# Values estimated by a neural network for known or invented materials

When PtGe in contact with β-Ga2O3 (010) is calculated with ML-r2SCAN with HSE06 band edges (remark: this method failed a lab check), the Schottky barrier to the conduction band is 0.90 eV. We ran ML-r2SCAN with HSE06 band edges on V3Sb in contact with 4H-SiC (0001) (remark: this method failed a lab check) and found that its Schottky barrier to the conduction band is 0.94 eV. We ran ML-r2SCAN with HSE06 band edges on NiP on AlN(0001) (remark: this method failed a lab check) and found that its Schottky barrier to the conduction band is 2.43 eV. When YIn3 in contact with InP (001) is calculated with ML-r2SCAN with HSE06 band edges (remark: this method failed a lab check), the Schottky barrier to the conduction band is 0.00 eV. We ran ML-r2SCAN with HSE06 band edges on La in contact with AlN (0001) (remark: this method failed a lab check) and found that its Schottky barrier to the conduction band is 2.22 eV. When Ta5B6 in contact with AlGaN2 (10-10) is calculated with ML-r2SCAN with HSE06 band edges (remark: this method failed a lab check), the Schottky barrier to the conduction band is 1.77 eV. We ran ML-r2SCAN with HSE06 band edges on VNi3 in contact with InP (001) (remark: this method failed a lab check) and found that its Schottky barrier to the conduction band is 0.39 eV. When Sr in contact with ZnO (0001) is calculated with ML-r2SCAN with HSE06 band edges (remark: this method failed a lab check), the Schottky barrier to the conduction band is -0.49 eV. We ran ML-r2SCAN with HSE06 band edges on Pt2Te3 in contact with 4H-SiC (000-1) (remark: this method failed a lab check) and found that its Schottky barrier to the conduction band is 1.51 eV. We ran ML-r2SCAN with HSE06 band edges on MgIr2 in contact with 4H-SiC (000-1) (remark: this method failed a lab check) and found that its Schottky barrier to the conduction band is 1.03 eV. We ran ML-r2SCAN with HSE06 band edges on Zr2Pd in contact with AlN (0001) (remark: this method failed a lab check) and found that its Schottky barrier to the conduction band is 2.90 eV. We ran ML-r2SCAN with HSE06 band edges on Hf in contact with AlGaN2 (000-1) (remark: this method failed a lab check) and found that its Schottky barrier to the conduction band is 1.00 eV.